Machine-learning estimates for possibly hypothetical materials (not calculations).

Al2Cu4Ni2Ti (Pmm2) | ML-r²SCAN | interband ε2 (3 eV): 15.7
Au5CuSnY2Zn17 (R3m) | ML-r²SCAN | interband ε2 (3 eV): 14.9
MoNdSi3 (I4mm) | ML-r²SCAN | interband ε2 (3 eV): 17.8
BaIrRu2 (Cmcm) | ML-r²SCAN | interband ε2 (3 eV): 16.5